ordered Sn₀.₂₅Ge₀.₅Si₀.₂₅ (space group I4̄2d), Co at an interstitial site (Coᵢ) by an ML model of the study of a defect (r²SCAN, against HSE06's band edges) (remark: further charges may be stable) → formation energy of the defect with the Fermi level at mid-gap, under growth conditions that favour it 2.81 eV
Ba3SnP3 (space group P21/c), N on P's site, in the growth that favours it most by ML-r²SCAN+rVV10 with HSE06 band edges (remark: further charges may be stable) → midgap formation energy 1.80 eV